ML-r2SCAN+rVV10 gives SnHg₃S₂F₆ (P3̄m1) a hole mass of 4 m_e.
ML-r2SCAN with HSE06 band edges predicts that substitutional Ta on the Ga site in YGa₇As₈ (F4̄3m) (remark: further charges may be stable) has a transition level above valence band (+1/0) of 0.7 eV.
ML-HSE06 + SOC gives the ZnS₁₋ₓTeₓ (x = 0.3125)/InAs₁₋ₓPₓ (x = 0.625) heterojunction grown on In₀.₃₅Ga₀.₆₅As(001) (remark: this method failed a lab check) an electron barrier from the first layer into the second of -0.6 eV.
ML-r2SCAN gives CsSbNF₃ (I4̄2m) an electronic permittivity of 2.6.
ML-r2SCAN with HSE06's shift predicts that amorphous 63.8HfO₂·22.7SiO₂·8.1Al₂O₃·5.4TiO₂ (remark: a learned potential made the glass; this method failed a lab check) has a predicted Tauc gap of 4.6 eV.
ML-r2SCAN predicts that Ta3Mn on amorphous HfSiO4 (remark: a learned potential made the glass) has a unrelaxed work of separation of 2.2 J/m².
ML-r2SCAN+D4 predicts that BAs2Au3S6 (Cc) has a mean lattice thermal conductivity with one isotope of each element at 300 K by the Boltzmann equation in r2SCAN of 0.8 W/(m K).
ML-G0W0 with spin-orbit coupling predicts that PbSrGeO₅ (P1̄) has a predicted band gap of 3.3 eV.
ML-r2SCAN+rVV10 and HSE06 gives EuKCl₃ (Pnma) a static permittivity of 7.
ML-r2SCAN with HSE06's shift gives amorphous Si₀.₈Zr₀.₁₃Ca₀.₀₇O₀.₃₉₇N₁.₀₂₂ (remark: a learned potential made the glass; this method failed a lab check) a predicted Tauc gap of 3.7 eV.
ML-HSE06 predicts that a H interstitial in copper(I) thiocyanate (R3m) (remark: further charges may be stable) has a transition level above valence band (+1/0) of 0.3 eV.
ML-r2SCAN predicts that SiCH₃ (P3̄) (temperature: 300 K) has an isotopically pure lattice thermal conductivity of 12 W/(m K).